Estimates, from a fitted model

Columns: ML-estimated resistivity [μΩ-cm]; ML-estimated coefficient of thermal conductivity [W/(m K)]
Sm₃TlO is 52 15.5
ScGePd₂ (Fm-3m, #225) is 100 9.8
Gd0.12Y0.88PtMg is 57 14.3
Sm₀.₃La₀.₇VSb₃ is 130 5.1
Cs0.96K0.04 is 26 18.2
Cu₂Os₂N₇ is 150 13.7
Sn₂N (Pmmn, #59) is 77 15.8
CeAgSn₃ is 63 12.7
YbBi is 69 7.0
LaScPF is 140 8.3
Ta₂SbSe₄ is 260 2.25
Y₅FeRh₉C₇ is 110 4.63
Ni1.9W0.1GdGe2 is 62 14.7
IrInAs is 180 7.0
LaCoSbO is 190 6.5
EuAu₆ is 12 62